BaCu4Al8 in I4/mmm | ML-r2SCAN | shear modulus 65 GPa
Sc3RuAl3Sn2 in P-62m | ML-r2SCAN | shear modulus 61 GPa
TlCu₃In₆GeSe₁₃ in R3 | ML-r²SCAN+rVV10 | shear modulus 14.9 GPa
Cu₂TeSe₂ in C2/m | ML-r2SCAN | shear modulus 13.6 GPa